ML-r2SCAN gives glassy phosphorus aluminum zirconium oxynitride (Al/(P+Al+Zr) = 0.42, Zr/(P+Al+Zr) = 0.12, N/(N+O) = 0.32) (remark: a learned potential made the glass) a static relative permittivity of 8.7. ML-HSE06 predicts that glassy Se0.47Sb0.2Ga0.2Ge0.13 (remark: a learned potential made the glass) has a predicted gap without tail states of 1.81 eV. ML-r2SCAN+rVV10 predicts that amorphous In47Ge23Se30 (remark: a learned potential made the glass) has a formation energy relative to the pure elements of -0.25 eV atom⁻¹. ML-r2SCAN gives HfNbONS2 (No. 4) an ε(0) of 22.0. ML-r2SCAN predicts that largely disordered IrRu on amorphous HfO2 with 4.5 O/nm² between them (remark: a learned potential made the glass) has a work of separation with slabs frozen at the interface geometry of 1.93 J/m^2. ML-PBEsol gives LaScZn3Ge (No. 123) a predicted band gap of 0.00 eV. ML-r2SCAN predicts that a (010)-oriented surface of LiSr3RuNb4O15 (No. 26) has a γ_surf of 1.10 J/m^2. ML-r2SCAN predicts that Ca12HgV7O32 (No. 1) has a bulk modulus K of 81 GPa. ML-r2SCAN gives Cs3SrBiZrSe3 (No. 2) a G-modulus of 5.2 GPa. ML-r2SCAN gives ordered Ba0.3Sr0.7 (No. 38) a predicted band gap of 0.00 eV. ML-r2SCAN+U predicts that the (01-18) surface of InCr2W2O3F9 (R32) has an ionisation energy of 5.29 eV. ML-r2SCAN+rVV10 with HSE06 band edges gives tetragonal InGaAs2 (100) [zincblende (110)] with a trigonal Ta2C (10-10) overlayer (remark: this method failed a lab check) a φBn of 0.03 eV. ML-r2SCAN+rVV10 gives CrBiSe3 (Pnma) a hole eff. mass of 0.91 m₀. ML-HSE06+SOC gives the In0.1875Ga0.8125Sb/In0.875Al0.125As0.4375P0.5625 interface grown on GaSb(001) (remark: this method failed a lab check) a conduction band lineup (In0.875Al0.125As0.4375P0.5625 measured from In0.1875Ga0.8125Sb) of -0.39 eV. ML-r2SCAN gives a (110)-oriented surface of GaPdH3 (No. 221) an E_vac − EF of 4.53 eV. ML-r2SCAN with HSE06 band edges predicts that Ga on Mg's site in Ca2Mg2GeSi (P4mm) (remark: further charges may be stable) has a (0/−) level relative to the valence band maximum of 0.37 eV.